F-43m LiZnN(110) on Cmcm La3TaO7(001) by ML-r²SCAN+rVV10 (remark: this method failed a lab check) => ideal work of separation 1.9 J/m2
F-43m BN(100) on C2/m As2Te3(001) by ML-r²SCAN+rVV10 (remark: this method failed a lab check) => ideal work of separation 0.9 J/m2
Fm-3m NaBr(100) on P-4m2 AlInP2(001) [zincblende (100)] by ML-r²SCAN+rVV10 (remark: this method failed a lab check) => ideal work of separation 0.5 J/m2
rhombohedral Ba3Nb2O8 (01-12) covered by trirutile ZnSb2O6 (100) by ML-r²SCAN+rVV10 (remark: this method failed a lab check) => ideal work of separation 1.3 J/m2